Every entry in this file is a machine-learned estimate of what the listed functional would return, not a calculated or measured result. Some random noise has been added.

In ML-predicted HSE06, the binding energy (energy released when two neutral defects form a neutral pair) associated with the C_N substitutional defect as a nearest neighbour of one W atom in an interstitial position in cubic BN is 4.87 eV.
The ML-predicted r2SCAN functional places the segregation energy (final minus initial energy as the dopant leaves the semiconductor interior for the best interface site) for interstitial Zn at the Ge(001) face beneath a layer of amorphous Ga2O3 (remark: an idealized interface; a learned potential made the glass) at about -3.28 eV.
With the ML-predicted r2SCAN functional, the interfacial segregation energy for an extra O atom between lattice sites at the SiGe(001) face beneath a layer of Y (remark: an idealized interface) works out to -3.8 eV.
Note that the ML-predicted r2SCAN+rVV10 work of separation (relaxed separated slabs minus the joined interface, per unit area, with the impurity on its preferred side) for Sn(100) on MoB(110) (α-MoB structure) with a sheet density of 2.7e14 O atoms per cm² trapped beneath the film (remark: this method has passed no lab check, and failed one on pairs that react) is 1.45 J/m2.
When a single Hf interstitial at the junction of amorphous Zr0.9Y0.1O1.95 and Si(001) (remark: an idealized interface; a learned potential made the glass) is treated with ML-predicted r2SCAN, the segregation energy (final minus initial energy as the dopant leaves the semiconductor interior for the best interface site) is -1.7 eV.
In this work, the trap binding energy (last interstitial only, all species neutral, positive if trapped) for the complex formed when the Zr_i defect joins a vacancy whose nearest neighbours include two Al in Si at the ML-predicted HSE06 level is 2.2 eV.
ML-predicted r2SCAN relaxed separation energy per unit area for a film of Cr(110) on VC(001) (rock salt structure) with 2/3 ML of S at the interface (remark: not checked against measurements): 0.2 J/m2.
Next is Ag(111) on molybdenum disilicide-type MoSi2(001) with 7.6 atoms/nm² of N between them (remark: not checked against measurements), where ML-predicted r2SCAN puts the impurity-modified work of separation at 1.0 J/m2.
Checked the ML-predicted r2SCAN interface segregation energy (referenced to the dopant inside the semiconductor, negative if the best interface site attracts it) for Be occupying one Si site placed at the PtGe-on-Si(001) interface (remark: an idealized interface) and got about -1.8 eV.
The ML-predicted r2SCAN solute segregation energy (energy with the dopant at its preferred interface site less that with it in the semiconductor) for the Ag interstitial at the interface of Si(001) with an overlayer of amorphous Sc0.8Y0.2O1.5 (remark: an idealized interface; a learned potential made the glass) is about -1.4 eV.
With ML-predicted r2SCAN, the work of separation after relaxation for the Cu(111)/SrF2(110) (fluorite structure) interface after the addition of 3.2 atoms of Cr per square nanometre (remark: not checked against measurements) is 0.9 J/m².
